Properties predicted by machine learning for possibly hypothetical materials.

When CsCaVS4 (P21/m) is calculated with ML-r2SCAN+rVV10 and r2SCAN, the polaron mass for electrons is 3.76 m_e.
When orthorhombic Hg$_2$O$_4$Pb (Fddd) is calculated with ML-r2SCAN, the polaron mass for electrons is 0.323 m_e.
When monoclinic GaRbSe$_3$ (C2/m) is calculated with ML-r2SCAN+rVV10 and r2SCAN, the polaron mass for electrons is 1.39 m_e.
When tetragonal Cu$_7$GaS$_{24}$Si$_3$Zn$_{13}$ (P4mm) is calculated with ML-r2SCAN, the polaron mass for electrons is 0.251 m_e.
When triclinic Cd$_3$Cu$_6$GeS$_{12}$Sn$_2$ (P1) is calculated with ML-r2SCAN, the polaron mass for electrons is 0.110 m_e.
We ran ML-r2SCAN on NbO(NO4) (P4/n) and found that its polaron mass for electrons is 4.7 m_e.
We ran ML-r2SCAN on monoclinic Al$_6$MgO$_{10}$ (Cm) and found that its polaron mass for electrons is 0.60 m_e.
When KLiMnS2 (P-43m) is calculated with ML-r2SCAN+rVV10 and r2SCAN, the polaron mass for electrons is 2.74 m_e.
When DyNiSb (F-43m) is calculated with ML-r2SCAN, the polaron mass for electrons is 0.78 m_e.
When tetragonal As$_2$CrO$_8$Sc (I-4m2) is calculated with ML-r2SCAN, the polaron mass for electrons is 3.76 m_e.
We ran ML-r2SCAN on rhombohedral Ag$_3$F$_6$Sc (R-3c) and found that its polaron mass for electrons is 1.42 m_e.
When AgScHfSe4 (Imma) is calculated with ML-r2SCAN, the polaron mass for electrons is 0.370 m_e.
We ran ML-r2SCAN on cubic GaIrLiTa (F-43m) and found that its polaron mass for electrons is 0.392 m_e.
When Co3S2Se (Cc) is calculated with ML-r2SCAN+rVV10 and r2SCAN, the polaron mass for electrons is 1.16 m_e.
When Al2Cd6InAg3Se12 (I-42m) is calculated with ML-r2SCAN, the polaron mass for electrons is 0.130 m_e.
We ran ML-r2SCAN on SnSeO (P213) and found that its polaron mass for electrons is 0.205 m_e.
We ran ML-r2SCAN on tetragonal praseodymium oxybromide (P4/nmm) and found that its polaron mass for electrons is 1.21 m_e.
We ran ML-r2SCAN on rhombohedral Ce$_3$PuRb$_4$S$_8$ (R-3m) and found that its polaron mass for electrons is 4.8 m_e.
When C26H31NO3 (P1) is calculated with ML-r2SCAN, the polaron mass for electrons is 8.5 m_e.
We ran ML-r2SCAN on triclinic O$_{12}$Sc$_4$Si$_3$ (P1) and found that its polaron mass for electrons is 12.8 m_e.
We ran ML-r2SCAN on Hg3POS3 (Cm) and found that its polaron mass for electrons is 0.41 m_e.
We ran ML-r2SCAN on CaTl6Si3O16 (Cm) and found that its polaron mass for electrons is 0.43 m_e.
When orthorhombic As$_2$Ba$_5$Ga$_4$O$_7$Se$_2$Te$_6$ (P2$_1$2$_1$2$_1$) is calculated with ML-r2SCAN+rVV10 and r2SCAN, the polaron mass for electrons is 1.18 m_e.
When triclinic Al$_3$Mn$_2$O$_{20}$Y$_9$ (P-1) is calculated with ML-r2SCAN, the polaron mass for electrons is 0.85 m_e.
When tetragonal Al$_2$AsCuS$_2$ (I-4m2) is calculated with ML-r2SCAN, the polaron mass for electrons is 0.358 m_e.
When Sr5Ga4Co2O14 (P31m) is calculated with ML-r2SCAN, the polaron mass for electrons is 8.2 m_e.
When triclinic lithium magnesium borate (P-1) is calculated with ML-r2SCAN, the polaron mass for electrons is 0.85 m_e.
When half-Heusler ErPdSb is calculated with ML-r2SCAN, the polaron mass for electrons is 0.55 m_e.
When cubic Ag$_3$In$_5$Se$_6$Te$_3$ (Pn-3) is calculated with ML-r2SCAN+rVV10 and r2SCAN, the polaron mass for electrons is 0.108 m_e.
We ran ML-r2SCAN+rVV10 and r2SCAN on rhombohedral AsCdGa$_3$MnSe$_5$ (R3m) and found that its polaron mass for electrons is 0.116 m_e.
When hexagonal rubidium magnesium iodide (P6$_3$/mmc) is calculated with ML-r2SCAN+rVV10 and r2SCAN, the polaron mass for electrons is 1.07 m_e.
When Rb3AgP2O6F2 (P-3m1) is calculated with ML-r2SCAN, the polaron mass for electrons is 1.53 m_e.